# Learned estimates of DFT results for real and hypothetical materials (not first-principles results)

LaBO3 in R-3c, (10-14) surface; ML-r2SCAN+rVV10; ionization potential (IP) 5.86 eV
Er2ZrSc2S6 in P1, No. 1; ML-DFT-r2SCAN; formation energy from the elements -2.17 eV atom⁻¹
RaTe2F10 in C2/c, interstitial F; ML-r2SCAN+rVV10 with HSE06 band edges (remark: further charges may be stable); E(0/1-) - E_VBM 2.43 eV
orthorhombic BaAu2P4(001) on cubic C(111); ML-r2SCAN+rVV10 (remark: this method failed a lab check); work of separation per unit area 3.43 J m⁻²
BaCa2Al2As4 in I-4, No. 82; ML-r2SCAN+rVV10; hole effective mass mp* 0.50 m₀
MgZnTaN3 in Cc, No. 9; ML-DFT-HSE06; ε_inf 5.15
Zr3Ir contact to c-BN(110); ML-r2SCAN with HSE06 band edges (remark: this method failed a lab check); φBn 3.15 eV
K4Ir8Al (100) in C2/m, No. 12; ML-DFT-r2SCAN; E_vac − EF 2.09 eV
CaGd2O4 in P31c, (10-10) surface, from the bulk band edges; ML-DFT-HSE06; ionization potential (IP) 5.72 eV
La4Mg3Ga in Pmmm, (001) surface; ML-DFT-r2SCAN; ΔE_F* (r2SCAN) -2.99 eV
NiTe2/monolayer h-BN junction; ML-r2SCAN+rVV10; rigid work of separation 0.25 J m⁻²
K2RbPaTe4 in C2221; ML-r2SCAN+rVV10; electron effective mass m* 9.5 m₀
SmMn2Si2 in I4/mmm, (112) surface; ML-DFT-r2SCAN; specific surface energy 1.52 J m⁻²
KSr2IBr3Cl in Pnma, No. 62; ML-r2SCAN+rVV10; formation energy from the elements -2.31 eV atom⁻¹
SrCd15Zn8Te16S8 in P1, No. 1; ML-HSEsol; predicted Eg 1.69 eV
LaIn2 in Imma, No. 74; ML-DFT-r2SCAN; ρ(300 K) 48 uOhm cm
Cs2SO4 in Pnma, neutral O vacancy, O-rich; ML-r2SCAN+U; formation enthalpy 3.46 eV
bcc Na(110) on monoclinic YNbO4(010); ML-r2SCAN+rVV10 (remark: this method failed a lab check); work of separation per unit area 0.53 J m⁻²
SiS2 in P-3m1, In on Si's site; an ML model of the study of a defect (r2SCAN+rVV10, against HSE06's band edges) (remark: further charges may be stable); energy of formation of the defect with the Fermi energy at the gap centre, in the growth limit that favours it 0.79 eV
EuGd2BeO5 in P2_1/c, No. 14, 300 K; ML-DFT-r2SCAN; isotopically pure κph 3.14 W m-1 K-1
amorphous Sb18As4Te65Se13; ML-r2SCAN+rVV10 (remark: a learned potential made the glass); density ρ 5.68 g/cm³
amorphous W62Al38; ML-DFT-r2SCAN (remark: a learned potential made the glass; the modulus is about 15% above a fully relaxed glass's); Young modulus 197 GPa
Au in Fm-3m, dilute Ni solute; ML-DFT-r2SCAN; solution energy relative to the elemental solute 0.54 eV
NbAl5 in P6322, neutral Nb vacancy, Nb-rich; ML-DFT-r2SCAN; formation enthalpy 2.81 eV